compound & space group & case & method & remark & result \\
\hline
InP/In0.75Al0.0625Ga0.1875As on GaSb(001) & - & - & ML-HSE06 + spin-orbit coupling & this method failed a lab check & hole barrier from the first layer into the second -0.28 eV \\
VScO$_{4}$ & Cmcm & F-on-O substitution (F$_\text{O}$) & ML-HSE06 & further charges may be stable & transition level above valence band (0/-1) 4.51 eV \\
SnAg$_{8}$In$_{2}$Zn$_{2}$ & I4/mmm & - & ML-r2SCAN & - & plasma frequency 6.69 eV \\
Al$_{4}$Si$_{2}$Te$_{8}$S & Cmc2$_{1}$ & - & ML-r2SCAN & - & estimated band gap 1.60 eV \\